# A fitted model's guesses for materials that may not exist (not first-principles results)

1. LaRuPtSi2 (I-4m2), (001) surface: ML-GGA-PBEsol work function 2.21 eV
2. Os2Rh5Si (Pbam), (041) surface: ML-r2SCAN meta-GGA work function 5.16 eV
3. Fe₂PtIr (F-43m), (110) facet: ML-r2SCAN meta-GGA work function 4.96 eV
4. BaAu₂BiP (Pm), (101) facet: ML-r2SCAN meta-GGA work function 3.53 eV
5. Ni₂SnO₅ (P-3m1), (01-12) facet: ML-r2SCAN meta-GGA work function 5.88 eV
6. TaB3 (P63/mmc), (11-22) surface: ML-r2SCAN meta-GGA work function 4.57 eV
7. TiNb₂Ge₂ (Immm), (150) facet: ML-r2SCAN meta-GGA work function 4.16 eV
8. ZnSn₂As₂ (R-3m), (10-11) facet: ML-r2SCAN+rVV10 work function 4.53 eV